Learned estimates of DFT results for known or invented materials

RbErS2(10-11)/hexagonal cadmium selenide (11-20) junction | ML-r2SCAN+rVV10 with HSE06 band edges (remark: 4f levels left out) | ΔEv (RbErS2 relative to CdSe): -0.16 eV